Predictions of a model fitted to DFT for real and hypothetical materials (not simulated directly).

ML-r2SCAN gives BeYSi (space group P6_3/mmc, hexagonal) a modulus of elasticity in shear of 92 GPa.
ML-r2SCAN+D3 predicts that Ge–Se glass (10 at.% Ge and 90 at.% Se) (remark: a learned potential made the glass) has an estimated band gap (tail states excluded) of 1.7 eV.
ML-r2SCAN+U predicts that MnNaK2O4 (space group P2_1/m, monoclinic) has a B0 of 40 GPa.
ML-r2SCAN gives IrTl on top of a-ZrO2, with 2 O/nm² at the interface (remark: a learned potential made the glass) a work per unit area to separate the interface without relaxation of 1.2 J/m2.
ML-r2SCAN+rVV10 with HSE06 band edges gives Cr(110) on LiF(110) (rock salt structure) a Schottky barrier height for electrons of 5.2 eV.
ML-r2SCAN+rVV10 gives the (041) surface plane of TaNd3O7 (space group C222_1, orthorhombic) a surface energy per unit area of 1.2 J/m2.
ML-r2SCAN predicts that CaSbO2F (space group Cmcm, orthorhombic) has an effective mass (holes) of 2.0 mₑ.
ML-r2SCANh gives GaCuK2Te3 (space group C2/m, monoclinic) an estimated energy gap of 1.8 eV.